Surrogate-model predictions:

* Y₂ScRhPd₂Sn₃ (space group Amm2, No. 38): ML-DFT (r2SCAN) ħω_p 3.23 eV
* Mn2ZnInB2Rh2 (space group Fmmm): ML-DFT (r2SCAN) ħω_p 2.79 eV
* HfCu₄ZnAl₂ (space group R3̄m, No. 166): ML-DFT (r2SCAN) ħω_p 5.36 eV
* CuZn5 (space group P-62m): ML-DFT (r2SCAN) ħω_p 7.94 eV
* HfNi₂B₄ (space group Immm, No. 71): ML-DFT (r2SCAN) ħω_p 3.69 eV
* MoCoAl (space group Cmcm): ML-r²SCAN, from the Fermi surface mean plasma energy ħω_p 2.85 eV
* Hf2ZrS (space group Pnma): ML-DFT (r2SCAN) ħω_p 2.28 eV
* NaPd₃Hg₅ (space group P4/nmm, No. 129): ML-DFT (r2SCAN) ħω_p 4.68 eV